Machine-learning estimates, not calculations

Compound	System	Theory	Association energy for Y_Zr(0) + Na_i(+1) → Y_Zr–Na_i(+1) [eV]
m-ZrO2	Y on Zr's site next to interstitial Na	ML-HSE06	0.17